About these data: all values are estimated by a machine-learned model of the named method and are neither calculated nor measured. Some random noise has been added.

Next is Ca(001) on Hf-terminated aluminium diboride-structured HfB2(0001) with carbon at a coverage of 0.67 ML trapped beneath the film (remark: this method has passed no lab check, and failed one on pairs that react), where ML-r2SCAN+rVV10 puts the relaxed work of separation at 2.3 J m-2.
Within the ML-r²SCAN approximation, the relaxed work of separation (impurity left on the energetically preferred surface) for B-terminated aluminium diboride-structured TaB2(0001) coated with Cu(001), with a sheet density of 1.1e15 titanium atoms per cm² at the boundary (remark: not checked against measurements) takes the value about 3.8 J m-2.
Note that the ML-r²SCAN relaxed work of adhesion for the Sr(111)/Al-terminated 211 MAX-structured V2AlC(0001) interface after the addition of 13.1 atoms of chromium per square nanometre (remark: not checked against measurements) is 1.71 J m-2.
For the relaxed film-substrate work of separation for the Re(0001)/zircon-structured YVO4(100) boundary decorated with carbon at a dose of 4.5e14 cm^-2 (remark: this method failed a lab check: a work of adhesion's change between two substrates), the ML-r2SCAN+rVV10 value is about 1.10 J m-2.
When the Cu(001)/ruthenium diboride-structured RuB2(110) junction incorporating 0.21 ML of fluorine (remark: this method has passed no lab check, and failed one on pairs that react) is treated with ML-r2SCAN+rVV10, the interfacial work of separation is about 2.0 J m-2.
If you need the separation energy per unit area (after relaxation, impurity kept on the side that minimizes the energy) for a layer of Pt(001) on a substrate of monoclinic tungsten trioxide-structured WO3(010) with boron at 1/4 monolayer coverage sandwiched between them (remark: not checked against measurements), ML-r²SCAN gives 0.58 J m-2.
Modelling Hf(0001)/Hf-terminated aluminium diboride-structured HfB2(0001) with 6.7e14 atoms/cm² of silicon between film and substrate (remark: not checked against measurements) with ML-r²SCAN, one finds that the relaxed film-substrate work of separation is about 4.0 J m-2.
For the relaxed separation work (lower of the values for leaving the impurity on the film or on the substrate) of Co(0001) bonded to delafossite-structured PtCoO2(01-12) with 4.3 chlorine atoms per square nanometre in between (remark: not checked against measurements), ML-r²SCAN yields about 0.2 J m-2.
Density functional theory with ML-r2SCAN+rVV10 puts the relaxed work of separation for the Bi(0001)/ZrO2(001) (baddeleyite type) stack with 11.2 chlorine atoms per square nanometre between the layers (remark: this method failed a lab check: a work of adhesion's change between two substrates) at about 0.37 J m-2.
The relaxed separation work obtained with ML-r2SCAN+rVV10 for Ti-terminated 211 MAX-structured Ti2AlN(0001) covered first with nitrogen impurities at 5.0e14 cm⁻² and then with Mg(0001) (remark: this method has passed no lab check, and failed one on pairs that react) is 2.49 J m-2.
For a system consisting of M′-fergusonite-structured YTaO4(010) covered first with 1.2e15 fluorine atoms per square centimetre and then with Ta(110) (remark: not checked against measurements), the ML-r²SCAN work of separation is about 0.05 J m-2.
Here the relaxed adhesion energy (work per area to split the interface, minimized over which surface keeps the impurity) for Ti-terminated Mn5Si3-structured Ti5Si3(0001) coated with Al(111), with 4.2 atoms/nm² of boron at the boundary (remark: this method has passed no lab check, and failed one on pairs that react) is given by ML-r2SCAN+rVV10 as 2.68 J m-2.
Here the interfacial work of separation (both surfaces relaxed, impurity retained by the one that binds it more strongly) for W(110) on rock salt-structured TiN(001) with oxygen at an areal density of 8.4 nm^-2 between them (remark: this method has passed no lab check, and failed one on pairs that react) is given by ML-r2SCAN+rVV10 as 1.97 J m-2.
Here the relaxed interfacial work of separation for the Pd(111)/wolframite-structured ZnWO4(010) stack with chlorine at a coverage of 1/3 ML between the layers (remark: not checked against measurements) is given by ML-r²SCAN as 0.0 J m-2.
Property: relaxed interfacial work of separation; system: a layer of Sn(100) on a substrate of rock salt-structured HfN(001) with 2.7e14 fluorine atoms per square centimetre sandwiched between them (remark: not checked against measurements); ML-r²SCAN value: 0.52 J m-2.
For a system consisting of Ni(001) deposited over 2.5 atoms of oxygen per square nanometre on rock salt-structured TiN(001) (remark: this method has passed no lab check, and failed one on pairs that react), the ML-r2SCAN+rVV10 work of separation after relaxation is 2.3 J m-2.
In the ML-r²SCAN description of spinel-structured MgGa2O4(001) coated with Ni(111), with 1.0e15 boron atoms per square centimetre at the boundary (remark: not checked against measurements), the relaxed adhesion energy (work per area to split the interface, minimized over which surface keeps the impurity) is about 1.83 J m-2.
